ML-r2SCAN+rVV10 predicts that Sb (0001) deposited on ζ-Fe2N-type Mo2C (111) (remark: this method failed a lab check) has a work of separation W_sep of 2.0 J/m^2.
ML-r2SCAN meta-GGA predicts that intermetallic RhIrPd (P-3m1, No. 164) has a ħω_p of 7.2 eV.